Task: estimate the ML-r2SCAN result for TiBBi (#65).
Answer: electron-phonon resistivity at 300 K 21 μΩ-cm

Q: What does ML-HSE06 + SOC give for Al0.1875Ga0.8125Sb/In0.375Ga0.625As0.8125Sb0.1875 grown on InP(110) (remark: this method failed a lab check)?
A: The conduction band offset of In0.375Ga0.625As0.8125Sb0.1875 with respect to Al0.1875Ga0.8125Sb is -0.6 eV.

Task: estimate the ML-r2SCAN result for Sc2Re6S11 (#25).
Answer: predicted band-gap energy 1.1 eV

Task: estimate the ML-G0W0 with spin-orbit coupling result for Na2PtSe2 (#71).
Answer: predicted band-gap energy 1.9 eV

Task: estimate the ML-r2SCAN+rVV10 result for Cs5KH6 (C2/m).
Answer: ΔEf -0.3 eV/atom

Task: estimate the ML-r2SCAN+rVV10 result for Al3Sc(111) on ZnO(10−10) (wurtzite structure) (remark: this method failed a lab check).
Answer: ideal work of separation (W_sep) 1.8 J m-2

Task: estimate the ML-r2SCAN result for Pd5Ga (#14).
Answer: incompressibility 174 GPa

Q: What does ML-r2SCAN+rVV10 with HSE06 band edges give for the Nb(110)/LiNbO3(11−20) interface?
A: The electron injection barrier is 0.8 eV.

Q: What does ML-r2SCAN give for a (112)-oriented Pd2InRh2 surface (#139)?
A: The E_vac − EF is 4.7 eV.

Q: What does ML-r2SCAN+rVV10 with HSE06 band edges give for P63/mmc Ho(10-10) on Pnma CuSbS2(001) (remark: this method failed a lab check; 4f levels left out)?
A: The electron injection barrier is 0.6 eV.

Q: What does ML-r2SCAN+rVV10 with HSE06 band edges give for a chlorine-for-oxygen substitution (ClO) in MoO3 (#62) (remark: further charges may be stable)?
A: The trap level Et − Ev (+1/0) is 2.3 eV.

Q: What does an ML model of a learned potential give for amorphous Ga8Si33Se8S51?
A: The dens. is 2.2 g cm⁻³.